Neural-network predictions for materials that may not exist (not calculations):

When SrFe2As2O7 [No. 47] is calculated with ML-r2SCAN, the high-frequency dielectric constant ε_∞ (r2SCAN) is 4.09. We ran ML-r2SCAN+rVV10 on Mg7InFeN14O45 [P1] and found that its shear modulus is 17.0 GPa. We ran ML-r2SCAN on a (311)-oriented rocksalt BeS surface and found that its surface energy γ is 0.13 J m⁻². When Nb on Hf's site in HfSnO4 [Cmmm] is calculated with ML-DD-RSH-CAM (remark: further charges may be stable), the transition level ε(1+/0) measured from the VBM is 4.00 eV. We ran ML-HSE06 on N_Cd in CdSnN2 [No. 122] (remark: further charges may be stable) and found that its transition level ε(1+/0) measured from the VBM is 0.79 eV. We ran ML-r2SCAN with HSE06 band edges on Va_O in CsSc3O5 [No. 63] (remark: further charges may be stable) and found that its transition level ε(1+/0) measured from the VBM is 4.26 eV. When a-ITZO (Sn:Zn:In = 78:17:5) is calculated with ML-r2SCAN (remark: a learned potential made the glass), the dielectric constant κ (static) is 14.7. We ran ML-HSE06+SOC on In0.3125Al0.5Ga0.1875As/AlAs0.6875Sb0.3125 on GaAs0.8125P0.1875(001) (remark: this method failed a lab check) and found that its conduction-band offset (AlAs0.6875Sb0.3125 minus In0.3125Al0.5Ga0.1875As) is -0.22 eV. When HfTi2O6 [No. 136] is calculated with ML-r2SCAN, the shear modulus is 111 GPa. We ran ML-r2SCAN on K2Lu2GeTeS5 [No. 36] and found that its average electron effective mass is 0.52 m0. We ran ML-r2SCAN+U on CaCr3O(AsO4)3 [No. 11] and found that its effective hole mass is 8.6 m0. We ran ML-r2SCAN on KLaTa2O7 [No. 123] and found that its effective hole mass is 3.00 m0. We ran ML-r2SCAN+rVV10 on CaPd4Sr4 [No. 2] and found that its bulk modulus is 39.5 GPa. When a (110)-oriented ZnLa2Co2ThO8 surface [No. 123] is calculated with ML-r2SCAN, the surface energy γ is 0.99 J m⁻². We ran ML-r2SCAN+rVV10 with HSE06 band edges on P4/nmm BaHfN2(001) on P42/nmc HgI2(001) and found that its valence-band offset (BaHfN2 minus HgI2) is 1.32 eV. We ran ML-r2SCAN+rVV10 on a-Se-Bi-In (42 at.% Bi and 6 at.% In, balance Se) (remark: a learned potential made the glass) and found that its mass density is 6.70 g cm⁻³. We ran ML-r2SCAN+rVV10 on orthorhombic Cu3Sn(100) grown on rhombohedral YOF(0001) (remark: this method failed a lab check) and found that its work of separation per unit area is 0.37 J m⁻². When a-Se-Bi-Sb (28 at.% Bi and 26 at.% Sb, balance Se) is calculated with ML-r2SCAN+rVV10 (remark: a learned potential made the glass), the mass density is 6.20 g cm⁻³. When Ba3SnN2F2 [No. 8] is calculated with ML-r2SCAN (remark: without LO-TO splitting), the highest optical phonon frequency at Γ is 481 cm^-1. We ran ML-r2SCAN on NbPO5 [No. 20] and found that its high-frequency dielectric constant ε_∞ (r2SCAN) is 3.93. When Th2C2Te [No. 15] is calculated with ML-r2SCAN, the estimated E_g is 0.00 eV. We ran ML-r2SCAN+rVV10 with HSE06 band edges on orthorhombic Rb2Se3(110) on top of tetragonal MgF2(101) and found that its valence-band offset (Rb2Se3 minus MgF2) is 5.44 eV. We ran ML-r2SCAN+U on Tl3Ni2RuO6 [Fddd] and found that its shear modulus is 26.9 GPa. When Sn(100) on PbO(001) (litharge structure) is calculated with ML-r2SCAN+rVV10 (remark: this method failed a lab check), the interface separation energy is 0.36 J m⁻². When 1:2 ordered perovskite Ba3MgNb2O9(10-12) on top of hexagonal WS2(0001) is calculated with ML-r2SCAN+rVV10 with HSE06 band edges, the valence-band offset (Ba3MgNb2O9 minus WS2) is -1.67 eV. We ran ML-r2SCAN on YMn8Fe4 [No. 8] and found that its plasma frequency is 1.62 eV. When B3MgONSe3 [No. 11] is calculated with ML-r2SCAN+rVV10, the E_f is -1.20 eV atom⁻¹. When Th7H11PrN10O6 [No. 2] is calculated with ML-r2SCAN+rVV10, the average electron effective mass is 2.30 m0. We ran ML-r2SCAN on Sc2Co5B4 [Pbam] and found that its estimated E_g is 0.00 eV. When Ca4In9Ga6Bi6As2 [No. 119] is calculated with ML-r2SCAN+rVV10, the shear modulus is 18.5 GPa. When Mg3In7Ag2Au2 [No. 12] is calculated with ML-r2SCAN, the bulk modulus is 61 GPa. We ran ML-PBEsol on a (001)-oriented ErHfZnSi2 surface [No. 25] and found that its surface energy γ is 1.63 J m⁻².